Machine-learning estimates, not calculations

| Crystal | Method | Remark | W_sep [J/m^2] |
|---|---|---|---|
| Zn(0001) bonded to Al-terminated V2AlC(0001) (211 MAX structure) | ML-predicted r²SCAN+rVV10 | this method has passed no lab check, and failed one on pairs that react | 1.7 |
| Ta2N(11-2-1) deposited on YGe(111) | ML-predicted r²SCAN+rVV10 | - | 2.8 |
| Ni3Sn4(001) deposited on KSmS2(10-14) | ML-predicted r²SCAN+rVV10 | this method failed a lab check: work of separation | 0.7 |
| CuSe2(010) deposited on Sr3GeO(010) | ML-predicted r²SCAN+rVV10 | this method failed a lab check: work of separation | 1.7 |
| Ag3Sn(100) deposited on hexagonal MoTe2(0001) | ML-predicted r²SCAN+rVV10 | this method failed a lab check: work of separation | 0.6 |
| CuRhO2(01-12) deposited on LiRhO2(10-14) | ML-predicted r²SCAN+rVV10 | - | 2.5 |
| LaRh2(100) deposited on TiSe(10-10) | ML-predicted r²SCAN+rVV10 | - | 2.1 |
| Nb3B4(001) deposited on TiAlN2(001) [rock salt (100)] | ML-predicted r²SCAN+rVV10 | - | 3 |
| Fm-3m Ag(110) on Immm V3B4(112) | ML-predicted r²SCAN+rVV10 | - | 2.3 |
| TmTl(111) deposited on PdCu3(110) | ML-predicted r²SCAN+rVV10 | - | 3.1 |
| I41/amd YVO4(100) on F-43m InSb(110) | ML-predicted r²SCAN+rVV10 | - | 0.6 |
| RhSi(110) deposited on Pd16S7(110) | ML-predicted r²SCAN+rVV10 | - | 3.1 |
| Tc(0001) deposited on ThIr5(0001) | ML-predicted r²SCAN+rVV10 | - | 5.7 |
| K3OI(110) deposited on BeSe(100) | ML-predicted r²SCAN+rVV10 | - | 0.4 |
| NdPt2(111) deposited on SrAl4O7(100) | ML-predicted r²SCAN+rVV10 | this method failed a lab check: work of separation | 1.8 |
| P63/mmc Hf(0001) on Cc Ga2S3(010) | ML-predicted r²SCAN+rVV10 | this method failed a lab check: work of separation | 2.5 |
| CuInS2(110) deposited on NdOCl(001) | ML-predicted r²SCAN+rVV10 | - | 0.3 |
| NdGa2(10-12) deposited on TbHg(100) | ML-predicted r²SCAN+rVV10 | - | 2.8 |
| HfB2(11-20) deposited on Sr4P2O(001) | ML-predicted r²SCAN+rVV10 | this method failed a lab check: work of separation | 1.6 |
| Nb3B2(100) deposited on SrGd2O4(100) | ML-predicted r²SCAN+rVV10 | this method failed a lab check: work of separation | 2 |
| ScAuSn(110) deposited on LiBr(110) | ML-predicted r²SCAN+rVV10 | - | 0.7 |
| Im-3m Ra(100) on R-3c LaAlO3(01-12) | ML-predicted r²SCAN+rVV10 | this method failed a lab check: work of separation | 1.7 |
| Pm-3m NbO(100) on Fm-3m Co2MnGa(110) | ML-predicted r²SCAN+rVV10 | - | 4.1 |
| NdGaO3(110) deposited on LiBr(110) | ML-predicted r²SCAN+rVV10 | - | 0.9 |
| CoSi(111) deposited on cubic GaN(111)A | ML-predicted r²SCAN+rVV10 | this method failed a lab check: work of separation | 4.2 |
| Ba2SnO4(001) deposited on GaGeTe(0001) | ML-predicted r²SCAN+rVV10 | - | 0.3 |
| AgScSe2(0001) deposited on hexagonal Si3N4(0001) | ML-predicted r²SCAN+rVV10 | - | 1.5 |
| P4/mmm TiAl(001) on Pnma YScO3(001) | ML-predicted r²SCAN+rVV10 | this method failed a lab check: work of separation | 2.4 |
| hexagonal MoS2(0001) deposited on PbO(100) | ML-predicted r²SCAN+rVV10 | - | 0.3 |
| NiAl(111) deposited on TiSi2(001) (Cmcm) | ML-predicted r²SCAN+rVV10 | - | 3.5 |
| CoSn2(101) deposited on LaOCl(001) | ML-predicted r²SCAN+rVV10 | this method failed a lab check: work of separation | 0.2 |
| Pb(100) deposited on Pd4S(001) | ML-predicted r²SCAN+rVV10 | - | 2.7 |